According to ML-r²SCAN+rVV10, GeBa₂ (space group No. 122) has an electron effective mass m* of 0.35 m_0.

At the ML-r²SCAN+U level, the rubidium strontium uranium oxide Rb₂SrU₂O₇ (space group No. 2) shows an electron effective mass m* of 4.2 m_0.

According to ML-r²SCAN+U, the manganese molybdenum oxide MnMo₂O₆ (space group No. 15) has an electron effective mass m* of 4.6 m_0.

At the ML-r²SCAN+U level, RbMo3Cl9 (space group P-31m) shows an electron effective mass m* of 16.8 m_0.

At the ML-r²SCAN level, the calcium zinc cobalt telluride Ca₇ZnCo₈Te₈ (space group No. 4) shows an electron effective mass m* of 3.3 m_0.

According to ML-r²SCAN+rVV10, the barium lanthanum silver selenide BaLaAgSe₃ (space group No. 119) has an electron effective mass m* of 0.65 m_0.

At the ML-r²SCAN+rVV10 level, K₂TaBr₄Cl₂ (space group No. 12) shows an electron effective mass m* of 2.9 m_0.

At the ML-r²SCAN level, EuTlSi₂O₇ (space group No. 5) shows an electron effective mass m* of 11.9 m_0.

According to ML-r²SCAN+rVV10, C3H5KN4O3S (space group P21/c) has an electron effective mass m* of 8.2 m_0.

According to ML-r²SCAN, PbGa2(GeO3)4 (space group P2/m) has an electron effective mass m* of 0.61 m_0.

According to ML-r²SCAN, KZrON (space group No. 29) has an electron effective mass m* of 0.93 m_0.

According to ML-r²SCAN+rVV10, AlCl3 (space group P21/c) has an electron effective mass m* of 0.64 m_0.

According to ML-r²SCAN, the sodium beryllium indium fluoride NaBe₂In₃F₈ (space group No. 164) has an electron effective mass m* of 0.62 m_0.

At the ML-r²SCAN level, the potassium dysprosium sulfide KDyS₂ (space group No. 166) shows an electron effective mass m* of 0.55 m_0.

According to ML-r²SCAN+rVV10, C10H12Br2NiO6S2 (space group P-1) has an electron effective mass m* of 8.7 m_0.

According to ML-r²SCAN+U, the zinc nickel oxide Zn₄NiO₅ (space group No. 1) has an electron effective mass m* of 0.255 m_0.

At the ML-r²SCAN+U level, CuNi3AgRhF12 (space group R-3m) shows an electron effective mass m* of 9.7 m_0.

At the ML-r²SCAN level, the zirconium protactinium copper oxide ZrPa₁₄Cu₇O₄₄ (space group No. 115) shows an electron effective mass m* of 8.3 m_0.

According to ML-r²SCAN, GaSi2C4P (space group I-42m) has an electron effective mass m* of 0.37 m_0.

According to ML-r²SCAN+U, the cesium cerium fluoride Cs₃CeF₆ (space group No. 225) has an electron effective mass m* of 0.51 m_0.

At the ML-r²SCAN level, the lithium molybdenum nitride Li₃MoN₃ (space group No. 9) shows an electron effective mass m* of 1.25 m_0.

At the ML-r²SCAN+rVV10 level, the francium lithium sulfide FrLiS (space group No. 62) shows an electron effective mass m* of 0.31 m_0.

According to ML-r²SCAN+rVV10, LiLuP2F6 (space group C2/c) has an electron effective mass m* of 1.45 m_0.

According to ML-r²SCAN, without spin-orbit coupling, over all directions, the manganese tungsten oxide Mn₆WO₁₂ (space group No. 148) has an electron effective mass m* of 3.6 m_0.

According to ML-r²SCAN, the manganese rhenium oxide MnRe₇O₂₈ (space group No. 41) has an electron effective mass m* of 14.4 m_0.

At the ML-r²SCAN+rVV10 level, the francium rubidium hydride Fr₃Rb₂H₅ (space group No. 12) shows an electron effective mass m* of 0.48 m_0.

According to ML-r²SCAN+U, Cs₈Tb₃Be₆Ir₃O₁₉ (space group No. 8) has an electron effective mass m* of 3.1 m_0.

At the ML-HSE06 with spin-orbit coupling where it matters, over all directions level, the aluminum molybdenum oxide Al₂MoO₆ (space group No. 123) (carriers: electrons) shows an electron effective mass m* of 0.68 m_0.

At the ML-r²SCAN level, the potassium rubidium magnesium hydride K₄RbMg₃H₁₁ (space group No. 20) shows an electron effective mass m* of 0.56 m_0.

According to ML-r²SCAN, Gd₂MgO₂Se₂ (space group No. 166) has an electron effective mass m* of 1.43 m_0.

According to ML-r²SCAN+rVV10, HoOSe (space group No. 5) has an electron effective mass m* of 0.57 m_0.

At the ML-r²SCAN+rVV10 level, Sn₃GeBr₈ (space group No. 166) shows an electron effective mass m* of 0.46 m_0.